Compound, Theory, Remark, Young's modulus [GPa]
a-SiO2-P2O5-B2O3 (molar ratio 90.1:6:3.8), ML-r²SCAN+rVV10, a learned potential made the glass, 60
a-N37C34Al29 (2.755 g/cc), ML-r²SCAN+rVV10, a learned potential made the glass, 285
a-SiO2-SnO2-In2O3 (molar ratio 45.1:39.3:15.6), ML-r²SCAN+rVV10, a learned potential made the glass, 91
a-Bi2O3-La2O3-Nb2O5 (molar ratio 53:31:16), ML-r²SCAN+rVV10, a learned potential made the glass, 53
a-SiO2-GeO2-Nb2O5 (molar ratio 75.6:20.7:3.6), ML-r²SCAN+rVV10, a learned potential made the glass, 59
Fe69Co25P6 amorphous alloy, ML-r²SCAN, a learned potential made the glass; the modulus is about 15% above a fully relaxed glass's, 152
amorphous Ga83Si17 oxide, ML-r²SCAN+rVV10, a learned potential made the glass, 101
a-SiO2-CaO-P2O5 (molar ratio 67.4:29:3.6), ML-r²SCAN+rVV10, a learned potential made the glass, 64
a-Se73Ga27, ML-r²SCAN+rVV10, a learned potential made the glass, 22.5
a-Ge38Se38Te24, ML-r²SCAN+rVV10, a learned potential made the glass, 21.4
Co74Pt26 amorphous alloy, ML-r²SCAN, a learned potential made the glass; the modulus is about 15% above a fully relaxed glass's, 142
amorphous In49Ag31Sn20 oxide, ML-r²SCAN+rVV10, a learned potential made the glass, 93
a-HfO2-ZrO2-La2O3 (molar ratio 64.9:27:8.1), ML-r²SCAN+rVV10, a learned potential made the glass, 132
a-C73H9N9Si9 (2.609 g/cc), ML-r²SCAN+rVV10, a learned potential made the glass, 305
a-Fe54B41Hf5, ML-r²SCAN, a learned potential made the glass; the modulus is about 15% above a fully relaxed glass's, 221
a-Ta42H28C21O9 (2.481 g/cc), ML-r²SCAN+rVV10, a learned potential made the glass, 245
amorphous Ga oxynitride with 75% N, ML-r²SCAN+rVV10, a learned potential made the glass, 139
a-Si0.69Zn0.25Al0.06O0.58N0.76, ML-r²SCAN+rVV10, a learned potential made the glass, 154
amorphous Ta42Si26W22Zr10, ML-r²SCAN, a learned potential made the glass; the modulus is about 15% above a fully relaxed glass's, 189
Zr40Ni37In23 amorphous alloy, ML-r²SCAN, a learned potential made the glass; the modulus is about 15% above a fully relaxed glass's, 86
amorphous B82Hf18 oxide, ML-r²SCAN+rVV10, a learned potential made the glass, 49.5
amorphous Hf41Nb36Ti23 oxide, ML-r²SCAN+rVV10, a learned potential made the glass, 111
amorphous Si53Y33B14 oxide, ML-r²SCAN+rVV10, a learned potential made the glass, 77
a-B49H10N37Si4 (2.475 g/cc), ML-r²SCAN+rVV10, a learned potential made the glass, 261
amorphous Sb15Te60Se25, ML-r²SCAN+rVV10, a learned potential made the glass, 19.2
a-Te92Si8, ML-r²SCAN+rVV10, a learned potential made the glass, 18.3
a-Sc2O3-WO3 (molar ratio 58.7:41.3), ML-r²SCAN+rVV10, a learned potential made the glass, 101
a-Se61P22Ge14Ga3, ML-r²SCAN+rVV10, a learned potential made the glass, 16.9
amorphous Ta76Sn24 oxide, ML-r²SCAN+rVV10, a learned potential made the glass, 99
amorphous Sn46In24Al18Ga12 oxide, ML-r²SCAN+rVV10, a learned potential made the glass, 128
Ni49Ta30Y21 amorphous alloy, ML-r²SCAN, a learned potential made the glass; the modulus is about 15% above a fully relaxed glass's, 87
a-HfO2-ZnO (molar ratio 82:18), ML-r²SCAN+rVV10, a learned potential made the glass, 142